Rough figures, taken from calculations and perturbed at random.

As for a (101̄4) grain boundary in ruthenium with sulfur replacing the host atom at the more open site, the segregation energy per defect with approximate r2SCAN (VASP, on a learned potential's structure, cutoff ev: 450, mesh ang: 32, semicore: True) comes out at about -1.2 eV.
With approximate r²SCAN, the segregation energy per defect for the S-doped Rh Σ11(113) grain boundary (substitution at the loose site) is about -0.78 eV.
With exchange and correlation described by approximate LDA (Quantum ESPRESSO, on a learned potential's structure), the segregation energy per defect for the Σ11(113) molybdenum grain boundary doped with interstitial sulfur (site 3) and with the host atom removed from its largest-volume site is about -0.4 eV.
Result for a Σ9(221) coincidence-site-lattice boundary in rhodium hosting oxygen in interstitial cavity no. 1, approximate r²SCAN level, segregation energy per defect: -0.89 eV.
In the case of the Ru (101̄1) grain boundary with C segregated to interstitial sites 1 and 3, the segregation energy per defect from approximate HSE06 (VASP, on a learned potential's structure, coarse mesh) is about -0.44 eV.
The predicted segregation energy per defect for a 2-fold supercell of the Σ11(113) iridium grain boundary with hydrogen in interstices 1 and 2, oxygen replacing the host atom at the spacious site and silicon replacing that at the tight site, using approximate r²SCAN, is about -0.25 eV.
Approximate r2SCAN (Ansatz, relaxing) | a (10-13) grain boundary in Ru with its tight atom taken out | segregation energy per defect | -1.29 eV
Entry for the W Σ19(116) GB with B_i at site 2: approximate r2SCAN (Ansatz, on a learned potential's structure, mesh ang: 45) segregation energy per defect = -3.97 eV.
We consider a Σ27(552) grain boundary in Mo with C at interstitial site 2 and substitutional S at the tight site, for which the approximate r2SCAN (VASP, on a learned potential's structure, cutoff ev: 450, mesh ang: 32, semicore: True) segregation energy per defect is about -2.7 eV.
Checked the approximate r²SCAN segregation energy per defect for the Ru (101̄2) grain boundary with O segregated to interstitial sites 1 and 3 and got -2.33 eV.
The table lists the approximate r2SCAN (Ansatz, on a learned potential's structure, grain ang: 16, mesh ang: 32, relaxed ang: 11) segregation energy per defect for a Σ3(111) grain boundary in W with H in hole 1 as -1.11 eV.
The approximate r2SCAN (VASP, on a learned potential's structure, cutoff ev: 450, mesh ang: 32, semicore: True) data give the segregation energy per defect for the Rh Σ19(331) GB with O_i at site 1 as -1.41 eV.
Within the approximate r2SCAN (Ansatz, relaxing) approximation, the segregation energy per defect for a Σ3(111) grain boundary in Cu with C in hole 2 and C in hole 3 and its roomy atom taken out and its tight atom taken out, in a 2-fold cell takes the value -0.47 eV.
The value we adopt for the approximate r2SCAN (Ansatz, on a learned potential's structure, mesh ang: 48) segregation energy per defect of a (11-24) grain boundary in Ru with C in hole 2 is -1.0 eV.
In this work, the segregation energy per defect for the Ru (112̄2) grain boundary with C segregated to interstitial sites 2 and 3 at the approximate LDA (VASP, on a learned potential's structure) level is about -0.70 eV.
For a Σ5(210) grain boundary in Cu with C in hole 1 and C in hole 2, in a 2-fold cell, the segregation energy per defect expected from approximate r²SCAN is about -1.30 eV.
